crystal	space group	functional	energy of formation [eV per atom]
NbMo$_{4}$Co$_{5}$	P4/mmm	ML-r2SCAN	0.05
ordered CaTe$_{0.8}$Se$_{0.2}$	Immm	ML-r2SCAN+rVV10	-2.00
Mg$_{7}$Ti$_{9}$Al$_{7}$Pd$_{2}$Rh$_{8}$	I$\bar{4}$m2	ML-r2SCAN	-0.72
Zr$_{2}$CrCu	Ama2	ML-r2SCAN	0.03
ZrTaGaC	P-6m2	ML-r2SCAN	-0.73
AuScS$_{2}$	C2/c	ML-r2SCAN	-1.34
Sr$_{5}$Zn$_{2}$CoCuPd$_{6}$	P$\bar{3}$m1	ML-r2SCAN	-0.45
TeIrSb$_{2}$	Pnnm	ML-r2SCAN	-0.31